Surrogate-model predictions

## Pt₂Si₃(0001) on an indium(110) substrate
estimated r2SCAN+rVV10 results
work of separation: 1.95 J/m²

## TbZn(100) on a ruthenium diboride (001) substrate
estimated r2SCAN+rVV10 results
work of separation: 4.01 J/m²

## ZrMo₂(100) on a niobium arsenide (001) substrate
estimated r2SCAN+rVV10 results
work of separation: 4.37 J/m²

## P63/mmc Nb2AlC(0001) on R3m MoS2(0001)
estimated r2SCAN+rVV10 results
remark: this method failed a lab check: work of separation
work of separation: 2.39 J/m²

## hexagonal niobium nitride (10-10) on a VIr₃(100) substrate
estimated r2SCAN+rVV10 results
work of separation: 3.63 J/m²

## potassium chloride (100) on a sodium telluride (111) substrate
estimated r2SCAN+rVV10 results
work of separation: 0.31 J/m²

## molybdenum mononitride (10-10) on a Pb₂OClF(010) substrate
estimated r2SCAN+rVV10 results
remark: this method failed a lab check: work of separation
work of separation: 1.07 J/m²

## niobium arsenide (101) on a molybdenum monocarbide (10-10) substrate
estimated r2SCAN+rVV10 results
work of separation: 3.46 J/m²

## Pnnm OsP2(101) on Pca21 PtGeSe(010)
estimated r2SCAN+rVV10 results
work of separation: 2.22 J/m²

## AuSn(10-10) on a Ba₂ZrO₄(001) substrate
estimated r2SCAN+rVV10 results
remark: this method failed a lab check: work of separation
work of separation: 0.97 J/m²

## PaIr₃(110) on a hexagonal niobium nitride (10-10) substrate
estimated r2SCAN+rVV10 results
work of separation: 3.49 J/m²

## platinum silicide (011) on a holmium monotelluride (100) substrate
estimated r2SCAN+rVV10 results
work of separation: 1.65 J/m²